Within ML-r2SCAN+rVV10, glassy SiHfOxNy (Si:Hf = 51:49, O:N = 87:13) (remark: a learned potential made the glass) is found to have a formation energy of -3.01 eV/atom. melt-quenched amorphous Al6W31Zr63 was studied in ML-r2SCAN (remark: a learned potential made the glass), where its formation energy equals 0.16 eV/atom.